ML-r²SCAN, quasi-harmonic to first order gives SnPd$_2$ [P$\bar{6}$2m, No. 189] a direction-averaged linear expansion coefficient α$_L$(300 K) computed with the r2SCAN functional of 15.2 ppm/°C. ML-DFT-r2SCAN gives Li$_2$AgSbS$_4$ [I$\bar{4}$2m, No. 121] an orientation-averaged linear expansion coefficient α(300 K) of 13.0 ppm/°C. ML-DFT-r2SCAN predicts that Sc7SeN2 [I4/mmm] has an orientation-averaged linear expansion coefficient α(300 K) of 10.1 ppm/°C. ML-r²SCAN, quasi-harmonic to first order gives ScW2N5 [P21/c] a direction-averaged linear expansion coefficient α$_L$(300 K) computed with the r2SCAN functional of 3.2 ppm/°C. ML-DFT-r2SCAN predicts that AlTa$_2$C [Cm, No. 8] has an orientation-averaged linear expansion coefficient α(300 K) of 5.9 ppm/°C. ML-DFT-r2SCAN gives Ni$_4$In$_6$Nb$_3$Ti$_2$ [P$\bar{3}$m1, No. 164] an orientation-averaged linear expansion coefficient α(300 K) of 10.7 ppm/°C. ML-DFT-r2SCAN predicts that Sc$_7$Y$_8$DySe$_8$O$_{16}$ [Pc, No. 7] has an orientation-averaged linear expansion coefficient α(300 K) of 8.4 ppm/°C. ML-r²SCAN, quasi-harmonic to first order gives CdKAs [Pbca, No. 61] a direction-averaged linear expansion coefficient α$_L$(300 K) computed with the r2SCAN functional of 20.9 ppm/°C. ML-DFT-r2SCAN gives Na2VPN4 [I-4] an orientation-averaged linear expansion coefficient α(300 K) of 7.7 ppm/°C. ML-r²SCAN, quasi-harmonic to first order predicts that SrAs$_3$O$_8$ [P2$_1$/m, No. 11] has a direction-averaged linear expansion coefficient α$_L$(300 K) computed with the r2SCAN functional of 11.3 ppm/°C. ML-DFT-r2SCAN predicts that AcLaK$_2$O$_4$ [P2/m, No. 10] has an orientation-averaged linear expansion coefficient α(300 K) of 13.8 ppm/°C. ML-r²SCAN, quasi-harmonic to first order gives CrV$_{11}$B$_8$ [Cm, No. 8] a direction-averaged linear expansion coefficient α$_L$(300 K) computed with the r2SCAN functional of 5.6 ppm/°C.